Estimates for ideal, clean interfaces

Compound; Method; Remark; Work of separation [J/m²]
MnIr(112)/ThN(111); surrogate r2SCAN+rVV10; -; 3.67
P3121 IrGe4(0001) on Pbcn W2C(101); surrogate r2SCAN+rVV10; -; 3.77
Tm(10-11)/Ti3Se4(10-10); surrogate r2SCAN+rVV10; -; 2.43
ZnAs(100)/CuCl(100); surrogate r2SCAN+rVV10; -; 1.27
Fd-3m ScNi2(100) on Pm-3n Mo3Si(100); surrogate r2SCAN+rVV10; -; 5.08
NiSi(001)/Nb2AlC(0001); surrogate r2SCAN+rVV10; -; 4.41
Fm-3m Co2MnGa(110) on Fm-3m Pt(111); surrogate r2SCAN+rVV10; -; 4.71
Sr(111)/rock salt-structured NaCl(001) interface; surrogate r2SCAN+rVV10; this method failed a lab check: a work of adhesion's change between two substrates; 0.29